Output of a DFT surrogate for materials that may not exist (not calculations):

Formula & Symmetry & System & Theory & Result \\
\hline
β-Co & - & (111) surface plane & ML-RPBE & ΔE_O (RPBE) 0.02 eV \\
rhombohedral U$_2$PTe$_2$ & No. 166 & (0001) surface plane & ML-RPBE & ΔE_H (RPBE) 0.82 eV \\
hexagonal SrCdS$_2$ & No. 186 & (20-21) surface plane & an ML model of the study of adsorption in HSE06+D4 (starting from r²SCAN's structures) & E$_{ads}$ of CO (HSE06+D4) -0.44 eV \\
Cu2InGeTe4 & I-42m & (001) surface & an ML model of the study of adsorption in HSE06 (starting from r²SCAN's structures) & HSE06 adsorption energy of OH 0.71 eV \\
tetragonal MgZnTe$_2$ & No. 122 & (102) surface plane & ML-r2SCAN & r²SCAN ΔE$_{ads}$(H) 1.54 eV \\
trigonal CuAuTe$_3$ & No. 156 & (01-12) surface plane & ML-RPBE & DFT-RPBE OH adsorption energy 0.89 eV \\
Hf6PdBi2 & P-62m & (21-31) surface & an ML model of the study of adsorption in HSE06 (starting from r²SCAN's structures) & HSE06 adsorption energy of CO -3.22 eV \\
tetragonal Ta$_4$FeAs & No. 124 & (001) surface plane & ML-RPBE & ΔE_N (RPBE) -2.59 eV \\
rhombohedral Ni$_8$Cu$_3$Ga$_4$Cd$_2$Ge$_2$ & No. 166 & (21-34) surface plane & ML-r2SCAN & r²SCAN ΔE$_{ads}$(H) -0.54 eV \\
tetragonal Fe$_5$ZnAl$_9$ & No. 79 & (110) surface plane & an ML model of the study of adsorption in HSE06 (starting from r²SCAN+rVV10's structures) & HSE06 adsorption energy of CO -1.83 eV \\
tetragonal K$_2$MgGeO$_4$ & No. 82 & (110) surface plane & ML-r2SCAN & *H$_2$O adsorption energy ΔE from r2SCAN -1.14 eV \\
monoclinic Na$_2$PtPdSn$_2$ & No. 14 & (011) surface plane & ML-RPBE & ΔE_H (RPBE) -0.18 eV \\